| compound | space group | functional | remark | result |
|---|---|---|---|---|
| orthorhombic bismuth tantalate (BiTaO4) | Pnc2 | ML-r2SCAN | - | cohesive energy with spin-orbit coupling 5.7 eV/atom |
| C17H14O6S | P-1 | ML-r2SCAN+rVV10 | - | transverse sound speed 1.9 km/s |
| orthorhombic BaTi2Ni2In2 | Cmcm | ML-r2SCAN | - | rms Fermi velocity 2.9 ×10⁵ m/s |
| B2 HoZn | - | ML-r2SCAN | probably metallic, and in good metals electrons carry most of the heat | minimum lattice thermal conductivity 0.56 W/(m K) |